compound; symmetry; system; functional; remark; result
melt-quenched amorphous Y2O3–Ta2O5–ZrO2 (37.3 mol% Y2O3, 21.4 mol% Ta2O5, 41.3 mol% ZrO2); -; -; ML-r2SCAN+rVV10; a learned potential made the glass; per-atom formation energy -3.61 eV/atom
tetragonal LaGa5Si6Sn6Ru; #123; -; ML-r2SCAN+rVV10; -; heat of formation -0.04 eV/atom
monoclinic Zn2Sn2As3P; #5; Sb_Sn; ML-r2SCAN+rVV10 with HSE06 band edges; further charges may be stable; (0/+) defect level above the top of the valence band 0.94 eV
double-layer Ta2PdTe6; -; -; ML-r2SCAN+rVV10; this method failed a lab check; work of separation 0.352 J/m^2
KNbO3/Sr0.5Ba0.5GeO3 heterojunction, strained to BaTi0.75Ge0.25O3 (001); -; -; an ML model of a dielectric-dependent hybrid + spin-orbit coupling; this method failed a lab check; hole barrier from KNbO3 into Ba0.5Sr0.5GeO3 -0.30 eV
YMnCo; Imma; -; ML-r2SCAN, quasi-harmonic to first order; -; r²SCAN orientation-averaged coefficient of linear thermal expansion at 300 K 13.7 ppm/°C
(10-12)-oriented hexagonal Ca5CuPb3 surface; #193; -; ML-r2SCAN; -; vacuum work function 3.15 eV
tetragonal YMg6Sc2Zn7; #129; -; ML-r2SCAN; -; heat of formation -0.23 eV/atom
double-layer MgTl2Se4; -; -; ML-r2SCAN+rVV10; this method failed a lab check; work of separation 0.275 J/m^2
Al0.4375In0.5625P/AlAs heterojunction, strained to AlP0.875Sb0.125 (110); -; -; ML-HSE06 + spin-orbit coupling; this method failed a lab check; hole barrier from In0.5625Al0.4375P into AlAs -0.13 eV
amorphous SiO2/HfO2 with a mixed-oxide dipole layer (75% Ag, 25% Mo); -; -; ML-r2SCAN; "a learned potential made the glass; this method failed a lab check; the HfO2 is largely crystalline"; Vt shift -0.859 V
orthorhombic KSc2SbF12; #65; -; ML-r2SCAN; -; electron band mass 2.20 mₑ
rhombohedral Pd3As2S6; #146; -; ML-HSE06 with spin-orbit coupling; -; estimated Eg 1.67 eV
VP–AlN(10-10) interface; -; -; ML-r2SCAN with HSE06 band edges; this method failed a lab check; φBn 2.46 eV
melt-quenched amorphous Al0.44Y0.32Si0.24O0.97N0.43; -; -; ML-r2SCAN with HSE06's shift; "a learned potential made the glass; this method failed a lab check"; estimated Tauc gap 4.60 eV
(103)-oriented orthorhombic BaPd3Sn surface; #74; -; ML-RPBE; -; γ_surf 0.62 J/m^2
(111)-oriented orthorhombic AgZn6In surface; #25; -; ML-RPBE; -; DFT-RPBE adsorption energy E_ads of S -0.63 eV
P63/mmc Zn(0001) on Aea2 Si2CN4(100); -; -; ML-r2SCAN+rVV10; this method failed a lab check; work of separation 0.76 J/m^2
melt-quenched amorphous Se45Sb37Te18; -; -; ML-r2SCAN+rVV10; a learned potential made the glass; density 5.40 g cm⁻³
V(110)/Y2Si2O7(110) (thortveitite structure) interface; -; -; ML-r2SCAN+rVV10 with HSE06 band edges; -; φBn 1.69 eV
orthorhombic CrBe3Bi4; #71; -; ML-r2SCAN; -; estimated Eg 0.00 eV
Nb(110)/Sc2O3(110) (bixbyite structure) interface; -; -; ML-r2SCAN+rVV10; this method failed a lab check; work of separation 1.69 J/m^2
hexagonal Zr6Zn2Fe6Ir3Pt3; #187; -; ML-r2SCAN; -; rigidity modulus 64 GPa
monoclinic CaP4; #14; -; ML-r2SCAN; -; total (electronic + ionic) dielectric constant 12.4